# ML estimates (not first-principles results)

crystal	space group	theory	electron band mass [mₑ]
Li2MgSnSe4	I-42m, tetragonal	ML-r2SCAN+rVV10	0.36